{"compound": "CdS/Zn0.3125Cd0.6875S0.75Se0.25 heterojunction grown on Ge(110)", "method": "ML-HSE06 with spin–orbit coupling", "remark": "this method failed a lab check", "conduction band offset (Zn0.3125Cd0.6875S0.75Se0.25 relative to CdS) [eV]": 0.18}
{"compound": "In0.625Al0.25Ga0.125As/AlAsSb (56.25% Sb) heterojunction grown on In0.5Al0.5As(001)", "method": "ML-HSE06 with spin–orbit coupling", "remark": "this method failed a lab check", "conduction band offset (AlAs0.4375Sb0.5625 relative to In0.625Al0.25Ga0.125As) [eV]": 0.71}
{"compound": "InGaAs (37.5% In)/Hg0.3125Cd0.6875S0.5625Se0.4375 heterojunction grown on InP(110)", "method": "ML-HSE06 with spin–orbit coupling", "remark": "this method failed a lab check", "conduction band offset (Hg0.3125Cd0.6875S0.5625Se0.4375 relative to In0.375Ga0.625As) [eV]": -0.22}
{"compound": "Al0.25Ga0.75Sb/In0.875Al0.125As on InP(001)", "method": "ML-HSE06 with spin–orbit coupling", "remark": "this method failed a lab check", "conduction band offset (In0.875Al0.125As relative to Al0.25Ga0.75Sb) [eV]": -0.92}